Rough figures, taken from calculations and perturbed at random

Crystal; Symmetry; Case; Theory; Remark; Result
ferroelectric orthorhombic hafnium dioxide; -; La-on-Hf substitution complexed with a N-on-O substitution (La_Hf–N_O); approximate HSE06; -; binding energy (positive means attraction) for La_Hf′ + N_O′ ⇌ (La_Hf–N_O)′′ -0.12 eV
monoclinic ZrO2; P21/c; Ga on Zr's site next to Ta on Zr's site; approximate HSE06; -; binding energy (positive means attraction) for Ga_Zr′ + Ta_Zr× ⇌ (Ga_Zr–Ta_Zr)′ -0.05 eV
wurtzite gallium(III) nitride; -; C-on-N substitution complexed with a Li-on-Ga substitution (C_N–Li_Ga); approximate HSE06; C_N–Li_Ga can rearrange into a lower defect; binding energy (positive means attraction) for C_N• + Li_Ga× ⇌ (C_N–Li_Ga)• 3.54 eV
beta-Ga2O3; C2/m; Si on Ga's site next to interstitial H; approximate HSE06; -; binding energy (positive means attraction) for neutral pair from neutral constituents 0.2 eV
HZO; Pc; Sc-on-Hf substitution complexed with a Ta-on-Hf substitution (Sc_Hf–Ta_Hf), ordered alloy phase; approximate HSE06; -; binding energy (positive means attraction) for Sc_Hf′ + Ta_Hf• ⇌ (Sc_Hf–Ta_Hf)× 0.46 eV
corundum (aluminium oxide); -; Ca-on-Al substitution complexed with a N-on-O substitution (Ca_Al–N_O); approximate HSE06; Ca_Al–N_O(+5) may not be converged; binding energy (positive means attraction) for Ca_Al•• + N_O••• ⇌ (Ca_Al–N_O)••••• 2.26 eV
bixbyite indium sesquioxide; -; O self-interstitial complexed with an O self-interstitial (O_i–O_i); approximate HSE06; -; binding energy (positive means attraction) for neutral pair from neutral constituents 0.15 eV
diamond-cubic Ge; Fd-3m; As on Ge's site next to P on Ge's site; approximate HSE06; -; binding energy (positive means attraction) for As_Ge• + P_Ge• + 2 e⁻ ⇌ (As_Ge–P_Ge)× 0.01 eV